Estimates, from a fitted model

# ML-estimated electrical resistivity [μΩ cm]; ML-estimated volume per atom [Å³]
tetragonal intermetallic HoMo2Ga4 [I4/mmm, no. 139] | 49.1 16.79
holmium manganese germanide (HoMn2Ge2) | 117 17.26
Ni2HoB2Se | 65 12.85
intermetallic In7Ir3 | 65 20.3
tantalum platinum boride (Ta7Pt3B8) | 57 11.52
scandium cobalt rhodium silicide (ScCo0.85Rh0.15Si) | 107 14.95
LaVP3 | 138 18.45
GdSi12Ru4 | 202 14.76